1. Ba-Rh-Au compound Ba12RhAu6 [R-3, no. 148]: ML-r²SCAN ω_p 1.53 eV
2. Sc-Ag-Au compound Sc3AgAu3 [Imm2, no. 44]: ML-r²SCAN ω_p 3.45 eV
3. Y3VFe4Si8Rh16 [P4/mmm, no. 123]: ML-r²SCAN ω_p 2.44 eV
4. Ni2ZrGa [Pmma]: ML-r²SCAN ω_p 3.74 eV
5. Al-Re-Mo-W compound Al2Re12Mo9W7 [Pmm2, no. 25]: ML-r²SCAN ω_p 4.43 eV
6. TiAs14P7Ru22Rh6 [Pmma, no. 51]: ML-r²SCAN ω_p 2.88 eV
7. Y-Pd-In compound YPd3In2 [P3m1, no. 156]: ML-r²SCAN ω_p 4.93 eV
8. Sr-Au-Ga compound Sr2Au5Ga2 [P4/mmm, no. 123]: ML-r²SCAN ω_p 5.27 eV
9. Dy10V3Au3 [P-62m]: ML-r²SCAN ω_p 1.46 eV
10. CaAgGa [P-6m2]: ML-r²SCAN ω_p 5.60 eV
11. Ba6Ca6La9Pd4S23 [P-3m1]: ML-r²SCAN ω_p 1.15 eV
12. CsZr18Se20 [Pmm2]: ML-r²SCAN plasma energy ħω_p (r2SCAN) 2.19 eV